# Surrogate-model predictions for possibly hypothetical materials

Sc2ZnAl3 in P-1 by ML-r2SCAN => Drude plasma energy ħΩ_p 3.75 eV
La5InGa5Ni3Pt2 in C2/m by ML-r2SCAN => Drude plasma energy ħΩ_p 2.76 eV
Cr9Co7 intermetallic in Pm-3m by ML-r2SCAN => Drude plasma energy ħΩ_p 2.85 eV
Ti3Ni4Te3P12 in I4mm by ML-r2SCAN => Drude plasma energy ħΩ_p 2.33 eV